At the ML-r2SCAN level, the (211) VRu4Ga3 surface [No. 229] shows a surface formation energy of 2.5 J/m^2.
According to ML-r2SCAN, the (100) YCuIn2 surface [No. 63] has a surface formation energy of 1.1 J/m^2.
According to ML-r2SCAN+rVV10, the (111) CsAl3S2 surface [No. 12] has a surface formation energy of 0.3 J/m^2.
At the ML-r2SCAN+rVV10 level, the (100) BaCa3Pt surface [No. 107] shows a surface formation energy of 0.5 J/m^2.
At the ML-r2SCAN level, the (112) Ti4CrMnInSb surface [No. 25] shows a surface formation energy of 1.5 J/m^2.
At the ML-r2SCAN level, the (110) surface of LiGaSe2 [I-42d] shows a surface formation energy of 0.5 J/m^2.
At the ML-r2SCAN level, the (130) surface of Mo3SiN [Cmcm] shows a surface formation energy of 1.5 J/m^2.
According to ML-r2SCAN, the (10-11) nickel indium sulfide surface [No. 164] has a surface formation energy of 0.4 J/m^2.
At the ML-r2SCAN level, the (012) HoPdGe surface [No. 59] shows a surface formation energy of 1.4 J/m^2.
At the ML-r2SCAN level, the (310) MgHf4N5 surface [No. 87] shows a surface formation energy of 1.6 J/m^2.
According to ML-r2SCAN, the (331) TaNiSn surface [No. 216] has a surface formation energy of 1.5 J/m^2.
At the ML-r2SCAN+rVV10 level, the (01-1) UH4C8O6 surface [No. 2] shows a surface formation energy of 0.2 J/m^2.